# ML estimates for materials that may not exist (not simulated directly)

Calculations on CsNdTe₂ (cesium neodymium telluride) (#194) with ML-r2SCAN and HSE06 yield a high-frequency dielectric constant of 5.71.